{"formula": "amorphous germanium tantalum aluminum titanium oxide (Ta/(Ge+Ta+Al+Ti) = 0.21, Al/(Ge+Ta+Al+Ti) = 0.2, Ti/(Ge+Ta+Al+Ti) = 0.06)", "xc": "ML-r2SCAN+rVV10", "remark": "a learned potential made the glass", "per-atom formation energy [eV atom⁻¹]": -2.4}
{"formula": "a-YTaON (37.7 at.% Y, 3.7 at.% Ta, 43.9 at.% O and 14.6 at.% N)", "xc": "ML-HSE06 hybrid DFT", "remark": "a learned potential made the glass", "estimated electronic gap counting tail states [eV]": 3.6}
{"formula": "Y₂₄Cu₇VO₄₈", "sg": "P1, no. 1", "xc": "ML-r2SCAN+U", "bulk elastic modulus [GPa]": 149}
{"formula": "F-43m SiGe(110) on Fm-3m Xe(100)", "xc": "ML-r2SCAN+rVV10 with HSE06 band edges", "hole barrier from SiGe into Xe [eV]": 3.2}
{"formula": "BaRhIrB₂", "sg": "I4̄m2, no. 119", "case": "(001) slab", "xc": "ML-r2SCAN meta-GGA", "surface energy [J/m²]": 1.0}
{"formula": "Fm-3m LaSe(100) on Imma Zn2SnO4(101) [spinel (111)]", "xc": "ML-r2SCAN+rVV10", "remark": "this method failed a lab check", "W_sep [J/m²]": 2.1}
{"formula": "ordered Mg₀.₂Cd₀.₈Se", "sg": "I4̄, no. 82", "case": "temperature: 300 K", "xc": "ML-r2SCAN+rVV10", "κ_lat without phonon-isotope scattering [W/(m·K)]": 4}
{"formula": "Sc₇TaZn₈Si₁₆", "sg": "Cm, no. 8", "xc": "ML-r2SCAN, quasi-harmonic to first order", "mean linear thermal expansion coefficient at 300 K from r2SCAN [ppm/°C]": 12}
{"formula": "AuN₂", "sg": "P2₁/c, no. 14", "xc": "ML-r2SCAN meta-GGA", "ε_∞": 9}
{"formula": "Sc₁₁Mg₉Ni₄", "sg": "Cmmm, no. 65", "xc": "ML-r2SCAN meta-GGA", "estimated energy band gap [eV]": 0.0}
{"formula": "KZnP", "sg": "P63/mmc", "case": "P vacancy", "xc": "ML-DD-RSH-CAM", "remark": "further charges may be stable", "(0/-1) CTL above the VBM [eV]": 1.7}
{"formula": "Ga2Ge2O7", "sg": "C2/m", "case": "Ga migration by the vacancy mechanism, charge: 1, path: the easiest", "xc": "ML-HSE06 on a learned potential's paths", "barrier height for migration [eV]": 1.5}
{"formula": "Ca₃GeS₂", "sg": "Cmcm, no. 63", "xc": "ML-r2SCAN meta-GGA", "bulk resistivity at room temperature [micro-ohm cm]": 46}
{"formula": "Pnma LaInO₃(110)/Pnma SnSe(100) junction", "xc": "ML-r2SCAN+rVV10 with HSE06 band edges", "hole barrier from LaInO₃ into SnSe [eV]": -2.5}
{"formula": "Cu3Au(111) on ZrC(001) (rock salt structure)", "xc": "ML-r2SCAN+rVV10", "remark": "this method failed a lab check", "W_sep [J/m²]": 2.3}
{"formula": "CaNi₅", "sg": "F4̄3m, no. 216", "case": "(210) slab", "xc": "ML-r2SCAN meta-GGA", "work function [eV]": 3.7}
{"formula": "InGaP (In content 87.5%)/InAlAs (In content 6.25%), strained to InP (001)", "xc": "ML-HSE06 + SOC", "remark": "this method failed a lab check", "electron barrier from In₀.₈₇₅Ga₀.₁₂₅P into In₀.₀₆₂₅Al₀.₉₃₇₅As [eV]": 0.4}
{"formula": "P4/mbm KAlF₄(001)/Fm3̄m KI(100) junction", "xc": "ML-r2SCAN+rVV10 with HSE06 band edges", "hole barrier from KAlF₄ into KI [eV]": -3.1}
{"formula": "Cs₈V₁₂Pd₅S₃₀", "sg": "P1̄, no. 2", "xc": "ML-r2SCAN+U", "shear modulus [GPa]": 9}
{"formula": "trisodium antimonate", "sg": "P2/c, no. 13", "xc": "ML-r2SCAN meta-GGA", "ΔH_f [eV atom⁻¹]": -1.8}
{"formula": "Bi2Mg4O9", "sg": "P-3c1", "case": "(0001) surface", "xc": "ML-r2SCAN+rVV10", "valence band maximum below the vacuum level [eV]": 6.0}
{"formula": "Pm3̄m YAg(100) grown on P6₃/mmc Ti(0001), lattice match 4", "xc": "ML-r2SCAN+rVV10", "remark": "this method failed a lab check", "W_sep [J/m²]": 3.1}
{"formula": "Ho2Zn(SO4)2(TiO3)2", "sg": "P-1", "xc": "ML-HSE06 hybrid DFT", "ε_∞": 3.5}
{"formula": "BaMg₂Zn₂Sn₂", "sg": "R3̄m, no. 166", "xc": "ML-r2SCAN meta-GGA", "ω_p [eV]": 3.4}